At the ML-r²SCAN+U level, the calcium magnesium cobalt oxide Ca8Mg4Co10O27 [Cmmm, No. 65] shows a bulk modulus of 156 GPa.
At the ML-r²SCAN+rVV10 level, Ca2Ag9SbAu6 [P4/mmm, No. 123] shows a bulk modulus of 99 GPa.
According to ML-r²SCAN, ordered HgTe0.25S0.75 [P-43m, No. 215] has a bulk modulus of 53 GPa.
At the ML-GGA-PBEsol level, the lead copper oxide PbCu2O2 [C2/c, No. 15] shows a bulk modulus of 62 GPa.
At the ML-r²SCAN level, the tantalum iron oxide Ta2FeO3 [P4/mmm, No. 123] shows a bulk modulus of 260 GPa.
At the ML-r²SCAN level, Ca2MgMn4ZnSi4 [P4/mmm] shows a bulk modulus of 68 GPa.
At the ML-r²SCAN level, ordered Y5Si1.75Ge0.25Sb [R3m, No. 160] shows a bulk modulus of 66 GPa.
According to ML-r²SCAN, TlSc31O32(O2)16 [Cm] has a bulk modulus of 169 GPa.
At the ML-r²SCAN+rVV10 level, ordered AgTe0.5SeS0.5 [Cmc21, No. 36] shows a bulk modulus of 30.4 GPa.
At the ML-r²SCAN level, Ba4La [R-3m] shows a bulk modulus of 10.0 GPa.
At the ML-r²SCAN+rVV10 level, ordered Nd2YMgO5Br0.25Cl0.75 [P1, No. 1] shows a bulk modulus of 94 GPa.
According to ML-r²SCAN, Y2SiAu2C [F-43m, No. 216] has a bulk modulus of 113 GPa.